Estimates for ideal, clean interfaces

At the estimated r2SCAN+rVV10 level, V3Si(110) with a TiSi2(111) (Fddd) overlayer shows an ideal work of separation (W_sep) of 5.1 J/m^2.

At the estimated r2SCAN+rVV10 level, Pm-3n Mo3Si(100) on P6/mmm YSi2(11-20) shows an ideal work of separation (W_sep) of 3.4 J/m^2.

According to estimated r2SCAN+rVV10, YZn(111) with a Ni3C(01-12) overlayer has an ideal work of separation (W_sep) of 4.2 J/m^2.

At the estimated r2SCAN+rVV10 level, SrMg2As2(0001) with a CuAu(101) overlayer (remark: this method failed a lab check: work of separation) shows an ideal work of separation (W_sep) of 1.4 J/m^2.

At the estimated r2SCAN+rVV10 level, PbS(110) with a SiB3(010) overlayer shows an ideal work of separation (W_sep) of 2.2 J/m^2.

According to estimated r2SCAN+rVV10, SrRuO3(010) with an Al(110) overlayer has an ideal work of separation (W_sep) of 3.6 J/m^2.

At the estimated r2SCAN+rVV10 level, BaS(100) with a BiGaO3(100) overlayer shows an ideal work of separation (W_sep) of 0.8 J/m^2.

At the estimated r2SCAN+rVV10 level, PbSe(100) with a Sc3InN(100) overlayer (remark: this method failed a lab check: work of separation) shows an ideal work of separation (W_sep) of 2 J/m^2.

At the estimated r2SCAN+rVV10 level, P63/mmc Ho(0001) on Pm-3m MgPd(110) shows an ideal work of separation (W_sep) of 2.6 J/m^2.

According to estimated r2SCAN+rVV10, InGaP2(100) [zincblende (110)] with a ZrSi2(010) overlayer (remark: this method failed a lab check: work of separation) has an ideal work of separation (W_sep) of 2 J/m^2.

At the estimated r2SCAN+rVV10 level, CaAg(010) with an Ag(110) overlayer shows an ideal work of separation (W_sep) of 1.9 J/m^2.

At the estimated r2SCAN+rVV10 level, TiIr3(111) with a ScSe(100) overlayer shows an ideal work of separation (W_sep) of 2.6 J/m^2.

At the estimated r2SCAN+rVV10 level, Co3O4(100) with a Cr3C2(100) overlayer (remark: this method failed a lab check: work of separation) shows an ideal work of separation (W_sep) of 4.2 J/m^2.

At the estimated r2SCAN+rVV10 level, Cmcm InPO4(010) on P-1 HfZrO4(101) [baddeleyite (-101)] shows an ideal work of separation (W_sep) of 2 J/m^2.

According to estimated r2SCAN+rVV10, SrPd2(111) with a ZrRh3(100) overlayer has an ideal work of separation (W_sep) of 2.5 J/m^2.

According to estimated r2SCAN+rVV10, P-3m1 Ti2O(0001) on P63/mmc MgMoN2(10-10) (remark: this method failed a lab check: work of separation) has an ideal work of separation (W_sep) of 2.8 J/m^2.